# Neural-network predictions for possibly hypothetical materials

- 2L-TaSe2 (SG 160): ML-r²SCAN+rVV10 (remark: this method failed a lab check) separation work 0.359 J m-2
- Co(OH)2 bilayer: ML-r²SCAN+rVV10 (remark: this method failed a lab check) separation work 0.621 J m-2
- LiSe2Cl bilayer: ML-r²SCAN+rVV10 (remark: this method failed a lab check) separation work 0.280 J m-2
- GaSnTe bilayer: ML-r²SCAN+rVV10 (remark: this method failed a lab check) separation work 0.243 J m-2